Machine-learning estimates, not calculations

Calculations on the interface between La(111) and C49-type TiSi₂(001) with ML-r2SCAN+rVV10 (remark: this method has passed no lab check, and failed one on pairs that react) yield an ideal work of separation of 2.61 J/m².
Calculations on Lu(101̄0) [P6₃/mmc] on Y₄C₅(110) [Pbam] with ML-r2SCAN+rVV10 yield an ideal work of separation of 2.38 J/m².